Estimates for ideal, clean interfaces

[estimated r²SCAN+rVV10] TlBr(110) [Pm-3m] covered by ZrNi3(10-10) [P6_3/mmc] (remark: this method failed a lab check: work of separation): work of separation = 1.2 J/m^2
[estimated r²SCAN+rVV10] Fm-3m Pb(100) on Pm-3m CoAl(100): work of separation = 3 J/m^2
[estimated r²SCAN+rVV10] HfO2(100) [Pca2_1] covered by MgS(100) [Fm-3m]: work of separation = 1.7 J/m^2
[estimated r²SCAN+rVV10] YF3(001) (β-YF3 structure) covered by Cu3Au(111) (remark: this method failed a lab check: a work of adhesion's change between two substrates): work of separation = 0.6 J/m^2